Estimates, from a fitted model

For each compound: ML-estimated θ_D [K]; ML-estimated thermal expansion coefficient [10⁻⁶/K]; ML-estimated heat of formation [eV/atom]
RuFe<sub>3</sub>Ir | 396 9.3 -0.05
LiAlSn | 373 14.6 -0.26
Ti<sub>9</sub>Ga<sub>4</sub>N<sub>4</sub> | 596 9.2 -1.22
YGe<sub>2</sub>Cr<sub>2</sub> (I4/mmm) | 336 13.3 -0.48
LuNi<sub>2</sub>Pd<sub>5</sub> | 287 13.2 -0.41
NbSe<sub>2</sub>Pb | 162 11.7 -0.82
GaGeTe<sub>3</sub> | 181 13.7 -0.27
Ta<sub>0.03</sub>Nb<sub>0.97</sub> (Im-3m) | 268 7.4 -0.04
LaZn1.04GaFe0.96 | 246 13.7 -0.38
LaIr | 165 8.5 -0.65
Fe<sub>2</sub>AlSi<sub>0.42</sub>Ga<sub>0.58</sub> (Fm-3m) | 552 13.0 -0.30
Ho0.99Y0.01Ir2 | 265 8.7 -0.71
PdBiS<sub>2</sub>O<sub>8</sub> (P-1) | 274 13.4 -1.37
DyMg<sub>0.9</sub>S<sub>0.1</sub>In | 271 14.5 -0.55
EuTl<sub>2</sub>Ir | 150 15.8 -0.33
YMg<sub>2</sub>Fe<sub>9</sub> (P6<sub>3</sub>/mmc) | 390 12.4 -0.04